Formula	Functional	Remark	Mean coordination
amorphous As25Se44Te13S18	ML-r2SCAN+rVV10	a learned potential made the glass	2.3
non-crystalline SiBCH (atomic ratio Si:B:C:H = 37:24:28:11, 1.775 g/cm3)	ML-r2SCAN+rVV10	a learned potential made the glass; the potential biases the coordination	3.8
non-crystalline B0.47Ta0.36H0.17 (2.191 g/cm3)	ML-r2SCAN+rVV10	a learned potential made the glass; the potential biases the coordination	6.8
non-crystalline silicon-boron-nitrogen (16 at.% Si, 19 at.% B and 65 at.% N)	ML-r2SCAN	a learned potential made the glass	4.6
amorphous C81B12N7 at 1.739 g/cm³	ML-r2SCAN+rVV10	a learned potential made the glass; the potential biases the coordination	2.9
amorphous N30Si70 at 2.413 g/cm³	ML-r2SCAN+rVV10	a learned potential made the glass; the potential biases the coordination	3.6
non-crystalline B0.5W0.31Si0.19	ML-r2SCAN	a learned potential made the glass	9.6
a-Ta0.85Si0.12Ge0.03	ML-r2SCAN+rVV10	a learned potential made the glass	12.5
non-crystalline Se0.64Si0.27Pb0.09	ML-r2SCAN+rVV10	a learned potential made the glass	2.8
non-crystalline Ge0.76Sb0.24	ML-r2SCAN+rVV10	a learned potential made the glass	3.9
amorphous As10Te66Se24	ML-r2SCAN+rVV10	a learned potential made the glass	2.3
non-crystalline Si0.65Se0.35	ML-r2SCAN+rVV10	a learned potential made the glass	3.3
amorphous Si45H52O3 at 1.941 g/cm³	ML-r2SCAN+rVV10	a learned potential made the glass; the potential biases the coordination	3.9
glassy Ag–Ti–Sb–S (31 at.% Ag, 27 at.% Ti, 28 at.% Sb and 14 at.% S)	ML-r2SCAN+rVV10	a learned potential made the glass	8.0
non-crystalline SiNH (atomic ratio Si:N:H = 46:49:5, 2.577 g/cm3)	ML-r2SCAN+rVV10	a learned potential made the glass; the potential biases the coordination	3.5
a-Ni0.66W0.19Ta0.15	ML-r2SCAN	a learned potential made the glass	12.2
non-crystalline S0.55Si0.45	ML-r2SCAN+rVV10	a learned potential made the glass	2.9
a-Ti0.71B0.18Co0.11	ML-r2SCAN	a learned potential made the glass	12.0
non-crystalline S0.37Ge0.3Sb0.19Se0.14	ML-r2SCAN+rVV10	a learned potential made the glass	2.8
non-crystalline Al0.56Si0.29C0.15 (2.818 g/cm3)	ML-r2SCAN+rVV10	a learned potential made the glass; the potential biases the coordination	4.8
non-crystalline S0.41Sb0.24Ga0.22Hf0.13	ML-r2SCAN+rVV10	a learned potential made the glass	4.0
a-Co0.63Fe0.2B0.17	ML-r2SCAN	a learned potential made the glass	12.3
non-crystalline Te0.36Ga0.32S0.32	ML-r2SCAN+rVV10	a learned potential made the glass	3.0
amorphous Sb19Ge25S56	ML-r2SCAN+rVV10	a learned potential made the glass	2.7